Surrogate-model predictions for real and hypothetical materials

ML-HSE06 hybrid DFT run on Li4PtGeO6 (C2), Pr on Pt's site (remark: further charges may be stable; 4f levels left out) finished: (0/+) donor level above the valence band = 0.45 eV
ML-r2SCAN with HSE06 band edges run on Ti2La2O5Se2 (I4/mmm, #139), Se-on-O antisite (Se_O) (remark: further charges may be stable) finished: (0/+) donor level above the valence band = 0.05 eV
ML-HSE06 hybrid DFT run on Y2O4 (C2/m, #12), I replacing O (I_O) (remark: further charges may be stable) finished: (0/+) donor level above the valence band = 2.59 eV
ML-HSE06 hybrid DFT run on silver cadmium oxide (Ag2CdO4) (I41/a, #88), Co replacing Cd (Co_Cd) (remark: further charges may be stable) finished: (0/+) donor level above the valence band = 0.93 eV
ML-DD-RSH-CAM run on gallium iodate (P63, #173), P replacing Ga (P_Ga) (remark: further charges may be stable) finished: (0/+) donor level above the valence band = 4.04 eV
ML-r2SCAN with HSE06 band edges run on ZnAl2SnAs4 (I-42m), As vacancy (remark: further charges may be stable) finished: (0/+) donor level above the valence band = 0.80 eV
ML-HSE06 hybrid DFT run on silicon carbide (P63mc, #186), H interstitial defect (H_i) (remark: further charges may be stable) finished: (0/+) donor level above the valence band = 2.06 eV
ML-HSE06 hybrid DFT run on iridium trifluoride (R-3c, #167), H interstitial defect (H_i) (remark: further charges may be stable) finished: (0/+) donor level above the valence band = 1.47 eV
ML-HSE06 hybrid DFT run on copper zinc gallium selenide (CuZnGaSe3) (Cm, #8), Si replacing Ga (Si_Ga) (remark: further charges may be stable) finished: (0/+) donor level above the valence band = 1.22 eV
ML-r2SCAN with HSE06 band edges run on RaSr2P2O8 (R-3m, #166), Nb replacing Ra (Nb_Ra) (remark: further charges may be stable) finished: (0/+) donor level above the valence band = 3.99 eV
ML-DD-RSH-CAM run on CuLa3SiSe7 (P63, #173), I replacing Se (I_Se) (remark: further charges may be stable) finished: (0/+) donor level above the valence band = 2.42 eV
ML-DD-RSH-CAM run on SrMg2As2O8 (P21/c, #14), Sr-on-Mg antisite (Sr_Mg) (remark: further charges may be stable) finished: (0/+) donor level above the valence band = 2.53 eV
ML-r2SCAN with HSE06 band edges run on scandium tungsten oxide (Sc2WO6) (P212121, #19), Ru replacing W (Ru_W) (remark: further charges may be stable) finished: (0/+) donor level above the valence band = 1.26 eV
ML-DD-RSH-CAM run on rubidium palladium tungsten sulfide (Rb2PdWS4) (Fddd, #70), I replacing S (I_S) (remark: further charges may be stable) finished: (0/+) donor level above the valence band = 1.50 eV
ML-DD-RSH-CAM run on CdSb2O6 (P42/mnm, #136), H interstitial defect (H_i) (remark: further charges may be stable) finished: (0/+) donor level above the valence band = 3.61 eV
ML-DD-RSH-CAM run on calcium magnesium boride (CaMgB14) (Imma, #74), Si replacing B (Si_B) (remark: further charges may be stable) finished: (0/+) donor level above the valence band = 1.75 eV
ML-HSE06 hybrid DFT run on In3CuP2Te2 (P-4m2, #115), I replacing Te (I_Te) (remark: further charges may be stable) finished: (0/+) donor level above the valence band = 0.80 eV
ML-HSE06 hybrid DFT run on barium tin sulfide (BaSnS3) (Pnma, #62), Sb replacing Sn (Sb_Sn) (remark: further charges may be stable) finished: (0/+) donor level above the valence band = 1.04 eV
ML-HSE06 hybrid DFT run on InGa3N4 (P-43m), interstitial N (remark: further charges may be stable) finished: (0/+) donor level above the valence band = 1.85 eV
ML-HSE06 hybrid DFT run on Mg3SeTe2 (Immm, #71), Se-site vacancy (V_Se) (remark: further charges may be stable) finished: (0/+) donor level above the valence band = 1.46 eV
ML-HSE06 hybrid DFT run on Ca(N3)2 (Fddd), O on N's site (remark: further charges may be stable) finished: (0/+) donor level above the valence band = 1.90 eV
ML-r2SCAN with HSE06 band edges run on copper(II) gallate (Fd-3m, #227), native O interstitial (O_i) (remark: further charges may be stable) finished: (0/+) donor level above the valence band = 0.89 eV
ML-DD-RSH-CAM run on calcium aluminum phosphide (Ca3AlP3) (P-1, #2), native Ca interstitial (Ca_i) (remark: further charges may be stable) finished: (0/+) donor level above the valence band = 2.04 eV
ML-r2SCAN with HSE06 band edges run on EuNa2KSi6O15 (Imma, #74), Na-on-K antisite (Na_K) (remark: further charges may be stable) finished: (0/+) donor level above the valence band = 0.97 eV